Surrogate-model predictions

Calculations on a B2 TbZn(100)/hexagonal Co(10-11) stack with ML-estimated r2SCAN+rVV10 yield a work of separation (WoS) of 3.7 J/m².
With ML-estimated r2SCAN+rVV10, we obtain for Re(0001)/Cu2O(111) (cuprite type) (remark: this method failed a lab check: a work of adhesion's change between two substrates) an interfacial cleavage energy of 2.9 J/m².
With ML-estimated r2SCAN+rVV10, we obtain for Fm-3m HfN(100) on R3m MoS2(0001) (remark: this method failed a lab check: work of separation) a work of separation (WoS) of 1.2 J/m².
Calculations on P63mc BeO(0001)A on R-3m KPrTe2(0001) with ML-estimated r2SCAN+rVV10 yield a work of separation (WoS) of 0.5 J/m².
Calculations on an orthorhombic GeS(001)/cubic PbTe(110) stack with ML-estimated r2SCAN+rVV10 yield a work of separation (WoS) of 0.4 J/m².
Calculations on an orthorhombic SrSn(010)/rutile-type RuO2(110) stack with ML-estimated r2SCAN+rVV10 yield a work of separation (WoS) of 2 J/m².
Calculations on a cubic TiRu(111)/orthorhombic SrSn(010) stack with ML-estimated r2SCAN+rVV10 yield a work of separation (WoS) of 2 J/m².
With ML-estimated r2SCAN+rVV10, we obtain for a rhombohedral NiS(11-20)/trigonal TiS2(0001) stack (remark: this method failed a lab check: work of separation) a work of separation (WoS) of 0.4 J/m².
Calculations on a cubic YMg(110)/body-centered cubic W(111) stack with ML-estimated r2SCAN+rVV10 yield a work of separation (WoS) of 3.2 J/m².
Calculations on a B2 TbZn(100)/orthorhombic NiSi(001) stack with ML-estimated r2SCAN+rVV10 yield a work of separation (WoS) of 3.5 J/m².
With ML-estimated r2SCAN+rVV10, we obtain for a cubic TiW(100) [bcc (100)]/trirutile MgSb2O6(100) stack (remark: this method failed a lab check: work of separation) a work of separation (WoS) of 4.2 J/m².
With ML-estimated r2SCAN+rVV10, we obtain for R-3m As(0001) on I-4 Ni3P(110) a work of separation (WoS) of 1.3 J/m².
With ML-estimated r2SCAN+rVV10, we obtain for a tetragonal TaO2(100)/tetragonal TiAlN2(001) [rock salt (100)] stack a work of separation (WoS) of 2.3 J/m².
With ML-estimated r2SCAN+rVV10, we obtain for Cmcm SrSn(111) on Pm-3m FeRh(100) a work of separation (WoS) of 2.4 J/m².
Calculations on I4/mcm Mo5Si3(100) on I4/mmm Ba2HfS4(001) with ML-estimated r2SCAN+rVV10 (remark: this method failed a lab check: work of separation) yield a work of separation (WoS) of 1.5 J/m².
With ML-estimated r2SCAN+rVV10, we obtain for a tetragonal SrMoO4(001)/orthorhombic AlInN2(010) [wurtzite (10-10)] stack a work of separation (WoS) of 0.9 J/m².
Calculations on an orthorhombic GeSe(001)/rhombohedral KNdS2(0001) stack with ML-estimated r2SCAN+rVV10 yield a work of separation (WoS) of 0.3 J/m².
With ML-estimated r2SCAN+rVV10, we obtain for a tetragonal PdHg(111)/orthorhombic Ba2PdF6(100) stack (remark: this method failed a lab check: work of separation) a work of separation (WoS) of 0.6 J/m².
Calculations on a tetragonal TiAl(110)/tetragonal PrSF(001) stack with ML-estimated r2SCAN+rVV10 (remark: this method failed a lab check: work of separation) yield a work of separation (WoS) of 1.7 J/m².
Calculations on a cubic FeRh(100)/rhombohedral Sb2Te2Se(0001) stack with ML-estimated r2SCAN+rVV10 (remark: this method failed a lab check: work of separation) yield a work of separation (WoS) of 1.8 J/m².
Calculations on Fm-3m Ca(100) on Fm-3m LaTe(100) with ML-estimated r2SCAN+rVV10 yield a work of separation (WoS) of 0.7 J/m².
Calculations on a tetragonal Sn(101)/orthorhombic RuB2(001) stack with ML-estimated r2SCAN+rVV10 yield a work of separation (WoS) of 2.8 J/m².
With ML-estimated r2SCAN+rVV10, we obtain for an orthorhombic ScGe(001)/tetragonal AgGaS2(110) stack (remark: this method failed a lab check: work of separation) a work of separation (WoS) of 1.5 J/m².
With ML-estimated r2SCAN+rVV10, we obtain for I4/mcm Mo5Si3(110) on P63/mmc Ru(0001) a work of separation (WoS) of 5.1 J/m².
Calculations on Sr(111)/TaN-terminated Ta2N(10−11) (ε-Fe2N type) with ML-estimated r2SCAN+rVV10 (remark: this method has passed no lab check, and failed one on pairs that react) yield an interfacial cleavage energy of 1.7 J/m².
Calculations on a cubic CoSi2(110)/cubic ZrO2(110) stack with ML-estimated r2SCAN+rVV10 (remark: this method failed a lab check: work of separation) yield a work of separation (WoS) of 1.7 J/m².
Calculations on a hexagonal NiSb(10-10)/cubic ZrB12(100) stack with ML-estimated r2SCAN+rVV10 yield a work of separation (WoS) of 1.6 J/m².
Calculations on Fm-3m Al(110) on I41/amd YVO4(100) with ML-estimated r2SCAN+rVV10 (remark: this method failed a lab check: work of separation) yield a work of separation (WoS) of 0.9 J/m².
Calculations on I4/mmm SrGa4(112) on I4/mmm SnF4(001) with ML-estimated r2SCAN+rVV10 (remark: this method failed a lab check: work of separation) yield a work of separation (WoS) of 1.1 J/m².
With ML-estimated r2SCAN+rVV10, we obtain for Pbam Y4C5(100) on I41/amd CaCrO4(110) (remark: this method failed a lab check: work of separation) a work of separation (WoS) of 2.2 J/m².
With ML-estimated r2SCAN+rVV10, we obtain for a hexagonal NbN(10-11)/chalcopyrite CaGeN2(110) stack (remark: this method failed a lab check: work of separation) a work of separation (WoS) of 3.2 J/m².
Calculations on a hexagonal C(0001)/cubic VN(100) stack with ML-estimated r2SCAN+rVV10 yield a work of separation (WoS) of 0.4 J/m².